# A fitted model's guesses for known or invented materials

Calculations on Ca2CoRu3Si4 (P-4m2) with ML-r²SCAN yield a daylight through a 10 nm film of 31.6 %.
With ML-r²SCAN, we obtain for Ba2Y5Sn4 (Fmmm) a daylight through a 10 nm film of 30.5 %.
Calculations on In3Sn21Ir16Rh8 (Pmn21) with ML-r²SCAN yield a daylight through a 10 nm film of 27.0 %.
Calculations on PdIrSi (Pnma) with ML-r²SCAN yield a daylight through a 10 nm film of 25.0 %.
With ML-r²SCAN, we obtain for HgZnO2 (I-42d) a daylight through a 10 nm film of 73.4 %.
With ML-r²SCAN, we obtain for AgTi4Te8 (Fm-3m) a daylight through a 10 nm film of 45.1 %.
With ML-r²SCAN, we obtain for LaCoAgGa2 (P4/nmm) a daylight through a 10 nm film of 29.2 %.
Calculations on Bi4Al2O (I4/mmm) with ML-r²SCAN yield a daylight through a 10 nm film of 21.2 %.
With ML-r²SCAN, we obtain for Al3Ag11Sb (Pnc2) a daylight through a 10 nm film of 25.4 %.
With ML-r²SCAN, we obtain for Sc2PtCuGa4 (Amm2) a daylight through a 10 nm film of 21.7 %.
With ML-r²SCAN, we obtain for CaLaIrPd (F-43m) a daylight through a 10 nm film of 27.0 %.
With ML-r²SCAN, we obtain for PrCoAl4 (Pmma) a daylight through a 10 nm film of 17.9 %.